All values below are estimates from a machine-learned model of what the named method would give, not calculations or measurements. Some random noise has been added.

Going by estimated r2SCAN+rVV10, the interfacial work of separation (both surfaces relaxed, impurity retained by the one that binds it more strongly) for a film of CoAl(110) on TiO2(101) (rutile type) with Mg at 1/3 monolayer coverage at the interface (remark: this method failed a lab check: a work of adhesion's change between two substrates) should be about 2.2 J/m².
The value we adopt for the estimated HSE06 binding energy of the complex (energy cost of separating the pair) for neutral defects of Be_Si–Ni_i in zinc-blende SiGe (alloy in an ordered configuration) is 1.67 eV.
For the segregation energy for an interstitial Co atom at the interface between NbIr (relaxed from COD 2310164) and Si(110) (remark: an idealized interface), the estimated r²SCAN value is -1.5 eV.
Estimated HSE06 puts the interstitial trapping energy for Ta at an interstitial site trapped by the N4V cluster in diamond-cubic Ge (Fd-3m) (remark: all defects neutral) at 4.0 eV.
Evaluating the relaxed separation work (lower of the values for leaving the impurity on the film or on the substrate) for the W(110)/rock salt-type NaF(001) boundary decorated with F at an areal density of 9.6 nm^-2 (remark: this method failed a lab check: a work of adhesion's change between two substrates) with estimated r2SCAN+rVV10 gives about 0.4 J/m².
Going by estimated r²SCAN, the best-site segregation energy for an interstitial F atom at the boundary between SiGe(110) and a film of SrSi (remark: an idealized interface) should be about -1.3 eV.
